Task: estimate the ML-r²SCAN+rVV10 result for Li$_2$ScInCl$_6$ (lithium scandium indium chloride) (R$\bar{3}$) (temperature: 300).
Answer: Tr(κ$_L$)/3 of the isotopically pure material at 300 K (BTE, r2SCAN functional) 0.6 W m-1 K-1

Task: estimate the ML-r²SCAN+U result for Fe1 Gd4 O14 Te2 Zn1 (P2$_1$) (evaluated at temperature T = 300 K).
Answer: lattice thermal conductivity κ$_{pure}$ of isotopically pure material 3.0 W m-1 K-1